Surrogate-model predictions for possibly hypothetical materials

With ML-r2SCAN with HSE06 band edges, we obtain for aluminum on the molybdenum site in La$_{2}$Mo$_{4}$O$_{15}$ (P2$_{1}$/c, #14) (Δμ at the growth limit of lowest defect ΔH$_{f}$) (remark: further charges may be stable) a formation energy (E$_{F}$ = E$_{g}$/2) of 4.19 eV.
Calculations on a Hf(0001) [P6$_{3}$/mmc]/MgCN$_{2}$(01$\bar{1}$2) [R$\bar{3}$m] stack with ML-r2SCAN+rVV10 with HSE06 band edges (remark: this method failed a lab check) yield a Schottky barrier to the conduction band of 1.66 eV.
With ML-DFT-r2SCAN, we obtain for Mg$_{4}$CdZnSbAs$_{3}$ (10$\bar{1}$3) (P3m1, #156) a surface energy σ of 0.57 J/m^2.
Calculations on interstitial hydrogen in Hf$_{2}$GeSiO$_{8}$ (P$\bar{1}$, #2) with an ML model of the study of a defect (r2SCAN, against HSE06's band edges) (remark: further charges may be stable) yield a defect formation energy at mid-gap under the most favorable growth conditions of 1.14 eV.